ML-hybrid DFT (HSE06) predicts that a GaRb4O4(10-1) slab (No. 2) (from the bulk band edges) has a valence band maximum below the vacuum level of 3.4 eV.
ML-r²SCAN+rVV10 gives hexagonal chromium aluminum carbide (0001) grown on hexagonal tungsten diselenide (0001) (remark: this method failed a lab check) a work of interfacial separation of 1.5 J/m².
ML-r²SCAN+rVV10 predicts that VNi3S4 (No. 215) has a bulk modulus of 55 GPa.
ML-DFT (r2SCAN) predicts that Cu3In2Si (No. 194) has a bulk modulus of 106 GPa.
ML-r²SCAN+rVV10 predicts that amorphous Sb80Ti15Al5 oxide (remark: a learned potential made the glass) has a Young's modulus of elasticity of 84 GPa.
ML-r²SCAN+rVV10 gives Sn2GeAs4 (No. 112) a shear modulus of 27 GPa.
ML-DFT (r2SCAN) gives an Ag3Pt4(110) slab (No. 8) a γ_surf of 1.4 J/m².
ML-r²SCAN+rVV10 gives germanium-silicon-arsenic-tellurium glass (36 at.% Ge, 29 at.% Si, 8 at.% As and 27 at.% Te) (remark: a learned potential made the glass) a Young's modulus of elasticity of 50 GPa.
ML-r²SCAN+rVV10 gives SrCuTeF (P4/nmm) a bulk modulus of 58 GPa.
ML-r²SCAN+rVV10 gives the ruthenium(10-10)–ML platinum diselenide interface a Wad (unrelaxed) of 2.6 J/m².
ML-r²SCAN with hybrid band edges predicts that the amorphous scandium oxide/InGaSb2 interface (remark: a learned potential made the glass; this method failed a lab check) has an electron barrier height of 2.8 eV.
ML-DFT (r2SCAN) gives La4Mn3P4Pd7Rh10 (No. 129) a shear modulus of 58 GPa.
ML-HSE06 with spin-orbit coupling where it matters, averaged at 300 K, over all directions gives chalcopyrite SnBeP2 an avg. mh* at the HSE06 level of 0.4 m₀.
ML-DFT (r2SCAN) predicts that PdSr3 (No. 62) has a ρ(300 K) of 43 μΩ cm.
ML-DFT (r2SCAN) gives the (110) surface of Li2FeGeO4 (Pmn21) a valence band maximum below the vacuum level of 3.4 eV.
ML-r²SCAN+rVV10 gives SnAu8S6 (No. 33) (remark: without LO-TO splitting) a highest optical phonon frequency at Γ of 387 1/cm.